crystal; method; remark; result
GaAsP (P content 12.5%)/germanium interface, strained to InP (110); ML-HSE06+SOC; this method failed a lab check; conduction-band edge of Ge above that of GaAs0.875P0.125 -0.1 eV
In0.0625Al0.9375As0.8125P0.1875/In0.5Al0.3125Ga0.1875P interface, strained to In0.375Ga0.625P (001); ML-HSE06+SOC; this method failed a lab check; conduction-band edge of In0.5Al0.3125Ga0.1875P above that of In0.0625Al0.9375As0.8125P0.1875 0.2 eV
SiGe (Ge content 75%)/SiSn (Sn content 12.5%) interface, strained to Ge (110); ML-HSE06+SOC; this method failed a lab check; conduction-band edge of Si0.875Sn0.125 above that of Si0.25Ge0.75 -0.3 eV
In0.5Al0.4375Ga0.0625As/CdSeTe (Te content 31.25%) interface, strained to In0.25Al0.75As (001); ML-HSE06+SOC; this method failed a lab check; conduction-band edge of CdSe0.6875Te0.3125 above that of In0.5Al0.4375Ga0.0625As -0.4 eV
In0.6875Ga0.3125As/In0.1875Al0.8125As on In0.625Al0.375As(001); ML-HSE06+SOC; this method failed a lab check; conduction-band edge of In0.1875Al0.8125As above that of In0.6875Ga0.3125As 0.9 eV
GaSb/Al0.4375Ga0.5625As on CdS0.1875Te0.8125(110); ML-HSE06+SOC; this method failed a lab check; conduction-band edge of Al0.4375Ga0.5625As above that of GaSb -0.5 eV
cadmium selenide/HgCdSe (Hg content 43.75%) interface, strained to ZnTe (110); ML-HSE06+SOC; this method failed a lab check; conduction-band edge of Hg0.4375Cd0.5625Se above that of CdSe -0.5 eV
Zn0.5Cd0.5Se0.125Te0.875/InAlSb (In content 18.75%) interface, strained to InP (001); ML-HSE06+SOC; this method failed a lab check; conduction-band edge of In0.1875Al0.8125Sb above that of Zn0.5Cd0.5Se0.125Te0.875 0.0 eV
InGaAs (In content 31.25%)/InAlAs (In content 6.25%) interface, strained to InP (001); ML-HSE06+SOC; this method failed a lab check; conduction-band edge of In0.0625Al0.9375As above that of In0.3125Ga0.6875As 0.6 eV
Zn0.5625Cd0.4375Se/CdSe on ZnS0.3125Se0.6875(001); ML-HSE06+SOC; this method failed a lab check; conduction-band edge of CdSe above that of Zn0.5625Cd0.4375Se -0.4 eV
In0.375Ga0.625As/In0.8125Al0.1875As0.75P0.25 on GaSb(001); ML-HSE06+SOC; this method failed a lab check; conduction-band edge of In0.8125Al0.1875As0.75P0.25 above that of In0.375Ga0.625As 0.3 eV
InGaAs (In content 18.75%)/GaAsSb (Sb content 75%) interface, strained to InP (001); ML-HSE06+SOC; this method failed a lab check; conduction-band edge of GaAs0.25Sb0.75 above that of In0.1875Ga0.8125As 0.5 eV
In0.6875Ga0.3125As0.75P0.25/aluminum arsenide interface, strained to GaAs0.5625P0.4375 (001); ML-HSE06+SOC; this method failed a lab check; conduction-band edge of AlAs above that of In0.6875Ga0.3125As0.75P0.25 0.3 eV
AlAsSb (Sb content 43.75%)/InAsP (P content 37.5%) interface, strained to InP (110); ML-HSE06+SOC; this method failed a lab check; conduction-band edge of InAs0.625P0.375 above that of AlAs0.5625Sb0.4375 -0.8 eV
In0.375Ga0.625As/In0.1875Al0.8125P on GaAs(110); ML-HSE06+SOC; this method failed a lab check; conduction-band edge of In0.1875Al0.8125P above that of In0.375Ga0.625As 0.3 eV
SiSn (Sn content 9.375%)/SiGe (Ge content 15.625%) interface, strained to Ge (001); ML-HSE06+SOC; this method failed a lab check; conduction-band edge of Si0.84375Ge0.15625 above that of Si0.90625Sn0.09375 -0.1 eV
In0.0625Al0.4375Ga0.5N/InAlN (In content 6.25%) interface, strained to ZnO (10−10); ML-HSE06+SOC; this method failed a lab check; conduction-band edge of In0.0625Al0.9375N above that of In0.0625Al0.4375Ga0.5N 0.6 eV
InAlAs (In content 68.75%)/aluminum arsenide interface, strained to InP (001); ML-HSE06+SOC; this method failed a lab check; conduction-band edge of AlAs above that of In0.6875Al0.3125As 0.4 eV
HgZnTe (Hg content 25%)/gallium antimonide interface, strained to InAs0.8125Sb0.1875 (001); ML-HSE06+SOC; this method failed a lab check; conduction-band edge of GaSb above that of Hg0.25Zn0.75Te -0.2 eV
In0.1875Al0.625Ga0.1875As/AlGaAs (Al content 56.25%) interface, strained to GaAs (001); ML-HSE06+SOC; this method failed a lab check; conduction-band edge of Al0.5625Ga0.4375As above that of In0.1875Al0.625Ga0.1875As 0.1 eV
InGaAs (In content 25%)/aluminum phosphide interface, strained to GaAs (110); ML-HSE06+SOC; this method failed a lab check; conduction-band edge of AlP above that of In0.25Ga0.75As 0.0 eV
Al0.5Ga0.5Sb/Al0.9375Ga0.0625Sb on Al0.375Ga0.625Sb(110); ML-HSE06+SOC; this method failed a lab check; conduction-band edge of Al0.9375Ga0.0625Sb above that of Al0.5Ga0.5Sb 0.1 eV
In0.125Ga0.875As0.6875P0.3125/In0.1875Ga0.8125P on AlAs0.3125P0.6875(001); ML-HSE06+SOC; this method failed a lab check; conduction-band edge of In0.1875Ga0.8125P above that of In0.125Ga0.875As0.6875P0.3125 0.1 eV
In0.625Ga0.375As0.625P0.375/In0.125Al0.875As0.25Sb0.75 interface, strained to GaSb (110); ML-HSE06+SOC; this method failed a lab check; conduction-band edge of In0.125Al0.875As0.25Sb0.75 above that of In0.625Ga0.375As0.625P0.375 1.4 eV
Hg0.625Mg0.375S0.8125Se0.1875/Hg0.5Cd0.375Mg0.125S0.5625Te0.4375 interface, strained to ZnTe (001); ML-HSE06+SOC; this method failed a lab check; conduction-band edge of Hg0.5Cd0.375Mg0.125S0.5625Te0.4375 above that of Hg0.625Mg0.375S0.8125Se0.1875 0.0 eV
In0.3125Ga0.6875As0.375Sb0.625/AlAsSb (Sb content 50%) interface, strained to InP (001); ML-HSE06+SOC; this method failed a lab check; conduction-band edge of AlAs0.5Sb0.5 above that of In0.3125Ga0.6875As0.375Sb0.625 0.4 eV
ZnCdS (Zn content 50%)/SiGe (Ge content 3.125%) interface, strained to InP (001); ML-HSE06+SOC; this method failed a lab check; conduction-band edge of Si0.96875Ge0.03125 above that of Zn0.5Cd0.5S -0.4 eV
silicon/Si0.21875Ge0.75Sn0.03125 interface, strained to Ge (001); ML-HSE06+SOC; this method failed a lab check; conduction-band edge of Si0.21875Ge0.75Sn0.03125 above that of Si 0.8 eV
In0.8125Ga0.1875As/In0.25Ga0.75As on In0.75Al0.25As(001); ML-HSE06+SOC; this method failed a lab check; conduction-band edge of In0.25Ga0.75As above that of In0.8125Ga0.1875As 0.1 eV
In0.25Al0.3125Ga0.4375N/In0.1875Al0.5Ga0.3125N interface, strained to ZnO (0001); ML-HSE06+SOC; this method failed a lab check; conduction-band edge of In0.1875Al0.5Ga0.3125N above that of In0.25Al0.3125Ga0.4375N 0.3 eV
In0.3125Ga0.6875As0.125Sb0.875/AlGaSb (Al content 18.75%) interface, strained to GaSb (110); ML-HSE06+SOC; this method failed a lab check; conduction-band edge of Al0.1875Ga0.8125Sb above that of In0.3125Ga0.6875As0.125Sb0.875 0.4 eV
gallium arsenide/GaAsSb (Sb content 93.75%) interface, strained to GaSb (110); ML-HSE06+SOC; this method failed a lab check; conduction-band edge of GaAs0.0625Sb0.9375 above that of GaAs 0.9 eV